ClNd5O11Tb is characterized by an ML-estimated band gap of 4.74 eV.
The ML-estimated photoemission threshold of LaZn3P2.8As0.2 lies near 4.4 eV.
At 300 K, Al4TaV2 has an ML-estimated Debye θ of 464 kelvin.
The room-temperature ML-estimated bandgap of HgCl0.95In0.05 comes to 2.54 eV.
We take the ML-estimated Debye temperature θ_D of Ga3Mo3Re2 [I4/mcm, #140] to be 430 K.
Al5Ge3 is characterized by a room-temperature ML-estimated indentation hardness of 5.0 GPa.
The room-temperature ML-estimated band gap for FeS3Sb is approximately 1.1 electron-volts.
Cs2AgBiBr3.91I2.09 (ML-estimated E_g: 2.18 eV)
// Na2NiO8W2: ML-estimated highest optical mode frequency is 917 cm⁻¹
The accepted ML-estimated lattice constant a of Cs0.02K0.98Br (Pm-3m) is 7.25 Å.
Table 1. Selected properties of Ar0.94Sc0.06. ML-estimated C44: 3.0 GPa
As a reference point, Ag2PdBr4 has an ML-estimated band gap of 1.7 electron-volts.